Approximate values from a learned model (not simulated directly).

When orthorhombic Sr2PdZn4Ge3 in Pmmm, no. 47 is calculated with ML-r2SCAN, the Poisson coefficient is 0.28.
We ran ML-r2SCAN on tetragonal Y2MnZnAs2O2 in P-4m2, no. 115 and found that its estimated logarithmic volume derivative of the minimum direct bandgap is -0.1 eV.
We ran ML-r2SCAN on orthorhombic Ca3Si4 in Immm, no. 71 and found that its minimum principal-axis bare plasma energy ħω_p,min is 2.5 eV.
We ran ML-r2SCAN+rVV10 on triclinic S19H14O2 in P-1, no. 2 and found that its electron DOS mass mde is 4 mₑ.